Task: estimate the ML-HSE06 with spin–orbit coupling result for InAlAs (In fraction 0.5)/AlGaAs (Al fraction 0.125) grown on InAs₀.₉₃₇₅Sb₀.₀₆₂₅(001) (remark: this method failed a lab check).
Answer: hole barrier from the first layer into the second -0.4 eV

Q: What does ML-DFT (r2SCAN) give for the (101) TlLaSb₂O₈ surface (I4̄, tetragonal)?
A: The surface energy is 0.9 J/m2.